Machine-learning estimates, not calculations

silicon, nearest-neighbor pair of interstitial manganese and nitrogen in place of one silicon atom; surrogate HSE06; binding energy of the pair in charge state +1: 1.86 eV